Surrogate-model predictions

surrogate r2SCAN+rVV10 gives P63/mmc Os(0001)/Pmn21 Ag3PS4(100) (remark: this method failed a lab check: work of separation) a work of separation of 1.88 J/m².